# ML estimates for materials that may not exist

With ML-r²SCAN, we obtain for Bi3Ba on amorphous SiO2 (remark: a learned potential made the glass; this method failed a lab check) an effective metal work function of 3.18 eV.
With ML-r²SCAN, we obtain for the Au3Mg/a-Al2O3 interface (remark: a learned potential made the glass; this method failed a lab check) an effective metal work function of 4.15 eV.
With ML-r²SCAN, we obtain for Sc3Zr on amorphous HfO2 (remark: a learned potential made the glass; this method failed a lab check) an effective metal work function of 3.37 eV.
With ML-r²SCAN, we obtain for the crystalline AlTc/a-HfO2 interface, with 4.5 O/nm² at the interface (remark: a learned potential made the glass; this method failed a lab check) an effective metal work function of 4.32 eV.
Calculations on the crystalline Bi3NbN4/a-HfO2 interface with ML-r²SCAN (remark: a learned potential made the glass; this method failed a lab check) yield an effective metal work function of 4.08 eV.
Calculations on the crystalline Ni3Ti/a-HfSiO4 interface with ML-r²SCAN (remark: a learned potential made the glass; this method failed a lab check) yield an effective metal work function of 4.36 eV.
Calculations on the LuTi/a-Al2O3 interface with ML-r²SCAN (remark: a learned potential made the glass; this method failed a lab check) yield an effective metal work function of 3.37 eV.
Calculations on AlMo on amorphous HfSiO4 with ML-r²SCAN (remark: a learned potential made the glass; this method failed a lab check) yield an effective metal work function of 3.98 eV.
Calculations on the crystalline AlMo/a-HfO2 interface, with 2 O/nm² at the interface with ML-r²SCAN (remark: a learned potential made the glass; this method failed a lab check) yield an effective metal work function of 3.91 eV.
With ML-r²SCAN, we obtain for the Ca3Sr/a-SiO2 interface (remark: a learned potential made the glass; this method failed a lab check) an effective metal work function of 2.94 eV.
Calculations on Bi3Sr on amorphous HfO2 with ML-r²SCAN (remark: a learned potential made the glass; this method failed a lab check) yield an effective metal work function of 3.55 eV.
Calculations on the crystalline VWN2/a-HfO2 interface, with 7 O/nm² at the interface with ML-r²SCAN (remark: a learned potential made the glass; this method failed a lab check) yield an effective metal work function of 5.46 eV.
Calculations on Fe3Ag on amorphous Al2O3 with ML-r²SCAN (remark: a learned potential made the glass; this method failed a lab check) yield an effective metal work function of 4.14 eV.
Calculations on the largely disordered Mg3Nb/a-Al2O3 interface, with 7 O/nm² at the interface with ML-r²SCAN (remark: a learned potential made the glass; this method failed a lab check) yield an effective metal work function of 3.16 eV.
With ML-r²SCAN, we obtain for the Ti3Fe/a-HfO2 interface, with 7 O/nm² at the interface (remark: a learned potential made the glass; this method failed a lab check) an effective metal work function of 3.62 eV.
With ML-r²SCAN, we obtain for the largely disordered AlHf/a-Al2O3 interface (remark: a learned potential made the glass; this method failed a lab check) an effective metal work function of 3.63 eV.
Calculations on IrW on amorphous Al2O3 with 4.5 O/nm² between them with ML-r²SCAN (remark: a learned potential made the glass; this method failed a lab check) yield an effective metal work function of 5.06 eV.
With ML-r²SCAN, we obtain for the crystalline Nb3Ta/a-Al2O3 interface (remark: a learned potential made the glass; this method failed a lab check) an effective metal work function of 3.95 eV.
With ML-r²SCAN, we obtain for Mg3Ca on amorphous HfSiO4 with 7 O/nm² between them (remark: a learned potential made the glass; this method failed a lab check) an effective metal work function of 3.62 eV.
Calculations on AlRe on amorphous HfO2 with ML-r²SCAN (remark: a learned potential made the glass; this method failed a lab check) yield an effective metal work function of 3.65 eV.
Calculations on the largely disordered MgSr/a-ZrO2 interface, with 4.5 O/nm² at the interface with ML-r²SCAN (remark: a learned potential made the glass; this method failed a lab check) yield an effective metal work function of 3.43 eV.
With ML-r²SCAN, we obtain for the Ir3Ta/a-HfSiO4 interface (remark: a learned potential made the glass; this method failed a lab check) an effective metal work function of 4.73 eV.
Calculations on the Sc3Ir/a-HfO2 interface, with 2 O/nm² at the interface with ML-r²SCAN (remark: a learned potential made the glass; this method failed a lab check) yield an effective metal work function of 3.39 eV.
With ML-r²SCAN, we obtain for the V3Zn/a-HfO2 interface (remark: a learned potential made the glass; this method failed a lab check) an effective metal work function of 3.79 eV.
Calculations on the Ta3In/a-HfO2 interface, with 2 O/nm² at the interface with ML-r²SCAN (remark: a learned potential made the glass; this method failed a lab check) yield an effective metal work function of 3.98 eV.
With ML-r²SCAN, we obtain for the crystalline Hf3V/a-HfO2 interface, with 7 O/nm² at the interface (remark: a learned potential made the glass; this method failed a lab check) an effective metal work function of 3.54 eV.
Calculations on the Nb3Mg/a-Al2O3 interface with ML-r²SCAN (remark: a learned potential made the glass; this method failed a lab check) yield an effective metal work function of 3.47 eV.
With ML-r²SCAN, we obtain for the Cu3Rh/a-Al2O3 interface (remark: a learned potential made the glass; this method failed a lab check) an effective metal work function of 4.32 eV.
Calculations on the Cr3Ta/a-SiO2 interface with ML-r²SCAN (remark: a learned potential made the glass; this method failed a lab check) yield an effective metal work function of 4.00 eV.
Calculations on the crystalline HfNi/a-Al2O3 interface with ML-r²SCAN (remark: a learned potential made the glass; this method failed a lab check) yield an effective metal work function of 3.72 eV.
Calculations on the TaTc/a-ZrO2 interface with ML-r²SCAN (remark: a learned potential made the glass; this method failed a lab check) yield an effective metal work function of 4.01 eV.
Calculations on the TaRu/a-Al2O3 interface with ML-r²SCAN (remark: a learned potential made the glass; this method failed a lab check) yield an effective metal work function of 4.09 eV.